Surrogate-model predictions

Task: estimate the estimated r2SCAN+rVV10 result for cubic zinc selenide (100) on top of cubic lead sulfide (100).
Answer: work of separation 0.5 J/m²

Task: estimate the estimated r2SCAN+rVV10 result for α-GaF3 (01-12) on top of yellow thallium iodide (010).
Answer: work of separation 0.37 J/m²